* amorphous Fe44Co27B21Ta8: ML-r²SCAN (remark: a learned potential made the glass) CN_avg 12.2
* amorphous Al15Fe62Zr23: ML-r²SCAN (remark: a learned potential made the glass) CN_avg 12.4
* amorphous As7S45Sb48: ML-r²SCAN+rVV10 (remark: a learned potential made the glass) CN_avg 2.6
* amorphous Cu42W58: ML-r²SCAN (remark: a learned potential made the glass) CN_avg 12.5
* amorphous B41Hf13N21Zr25 (density 2.450 g/cm³): ML-r²SCAN+rVV10 (remark: a learned potential made the glass; the potential biases the coordination) CN_avg 6.0
* amorphous As34Sb33Se8Te25: ML-r²SCAN+rVV10 (remark: a learned potential made the glass) CN_avg 2.8
* amorphous H56N8S36 (density 1.798 g/cm³): ML-r²SCAN+rVV10 (remark: a learned potential made the glass; the potential biases the coordination) CN_avg 3.2
* amorphous B12P70Te18: ML-r²SCAN (remark: a learned potential made the glass) CN_avg 3.2
* amorphous B–C–H (19 at.% B, 77 at.% C and 4 at.% H, density 1.862 g/cm³): ML-r²SCAN+rVV10 (remark: a learned potential made the glass; the potential biases the coordination) CN_avg 3.2
* amorphous S34Te34Y32: ML-r²SCAN+rVV10 (remark: a learned potential made the glass) CN_avg 4.5
* amorphous Ge14Sr13Se73: ML-r²SCAN+rVV10 (remark: a learned potential made the glass) CN_avg 3.0
* amorphous Co65Fe21La14: ML-r²SCAN (remark: a learned potential made the glass) CN_avg 12.1
* amorphous Co65Pd18Ta17: ML-r²SCAN (remark: a learned potential made the glass) CN_avg 12.3
* amorphous Al30Cu50B20: ML-r²SCAN (remark: a learned potential made the glass) CN_avg 11.3
* amorphous Ag14Hf14S63Si9: ML-r²SCAN+rVV10 (remark: a learned potential made the glass) CN_avg 3.9
* amorphous As18Ge5S32Se45: ML-r²SCAN+rVV10 (remark: a learned potential made the glass) CN_avg 2.3
* amorphous Ge30Te52Se18: ML-r²SCAN+rVV10 (remark: a learned potential made the glass) CN_avg 2.6
* amorphous Ge35Se42Te23: ML-r²SCAN+rVV10 (remark: a learned potential made the glass) CN_avg 2.7
* amorphous Fe71Hf10Ta9W10: ML-r²SCAN (remark: a learned potential made the glass) CN_avg 12.6
* amorphous B11Co12Fe49Ni28: ML-r²SCAN (remark: a learned potential made the glass) CN_avg 12.3
* amorphous Sb39In21Te40: ML-r²SCAN+rVV10 (remark: a learned potential made the glass) CN_avg 3.1
* amorphous Ag14Ge5Nb31Zr50: ML-r²SCAN (remark: a learned potential made the glass) CN_avg 12.3
* amorphous Si74N18C8 at 2.203 g/cm³: ML-r²SCAN+rVV10 (remark: a learned potential made the glass; the potential biases the coordination) CN_avg 3.7
* amorphous In14P78Sb8: ML-r²SCAN+rVV10 (remark: a learned potential made the glass) CN_avg 3.5